Surrogate-model predictions for materials that may not exist (not calculations).

Calculations on glassy 62SiO₂·29.3MgO·8.7La₂O₃ with ML-r2SCAN with HSE06's shift (remark: a learned potential made the glass; this method failed a lab check) yield an estimated E_Tauc of 6.6 eV.